Surrogate-model predictions for possibly hypothetical materials (not simulated directly):

With ML-r²SCAN+U, we obtain for trigonal O2 Pu2 Se1 in P-3m1, trigonal (remark: without LO-TO splitting) a highest zone-center phonon of 403 cm-1.